# Predictions of a model fitted to DFT (not simulated directly)

ML-DFT (r2SCAN) predicts that YScO3 [R-3c, rhombohedral] has a bulk elastic modulus of 167 GPa.